Estimates from a network trained on simulations for real and hypothetical materials (not first-principles results):

ML-r²SCAN+rVV10 with HSE06 band edges run on BaWO4(101) (scheelite type)/Ga(010) interface finished: electron barrier height = 2.8 eV
ML-r²SCAN+rVV10 with HSE06 band edges run on V(110) on GeO2(110) (rutile structure) finished: electron barrier height = 0.4 eV
ML-r²SCAN+rVV10 with HSE06 band edges run on TiO2-terminated BaTiO3(001) (cubic perovskite type)/Rh(001) interface finished: electron barrier height = 0.4 eV
ML-r²SCAN+rVV10 with HSE06 band edges run on Ta3N5(011) (pseudobrookite type)/K(110) interface finished: electron barrier height = -0.2 eV